| crystal | symmetry | system | theory | remark | result |
|---|---|---|---|---|---|
| LaY2GaO6 | No. 47 | - | ML-PBE0 | - | optical permittivity ε_opt 4.00 |
| Tb3WO6(FeO3) | P63 | (11-20) surface, from the bulk band edges | ML-DFT (r2SCAN) | 4f levels left out | IP 5.03 eV |
| Si(110) [Fd-3m] with a SrHCl(001) [P4/nmm] overlayer, fit 2 | - | - | ML-r²SCAN+rVV10 with HSE06 band edges | - | hole barrier from SrHCl into Si -1.76 eV |
| Ge6S12Se68Si14 glass | - | - | ML-r²SCAN+D3 | a learned potential made the glass | per-atom formation energy -0.19 eV per atom |
| SbP5 (100) | No. 36 | - | ML-r²SCAN+rVV10 | - | IP 5.13 eV |
| In4AsP3 | No. 215 | selenium atom occupying a phosphorus lattice site | ML-r²SCAN+rVV10 with HSE06 band edges | further charges may be stable | charge-state transition level (0/+) referenced to the VBM 1.13 eV |
| calcium fluoride (CaF2) | No. 19 | (101) face | ML-r²SCAN+D4 | - | IP 8.18 eV |
| Sr4Li2Zr2PtO11 (100) | No. 1 | - | ML-DFT (r2SCAN) | - | Cl adsorption energy (r2SCAN) -1.09 eV |